Values estimated by a neural network for known or invented materials.

Crystal & Functional & Remark & Conduction-band edge of KNbO3 above that of KTa0.25Nb0.75O3 [eV] \\
\hline
KTa0.25Nb0.75O3/potassium niobate heterojunction, coherently strained to (001)-oriented AgTaO3 & an ML model of a dielectric-dependent hybrid+SOC & this method failed a lab check & -0.10 \\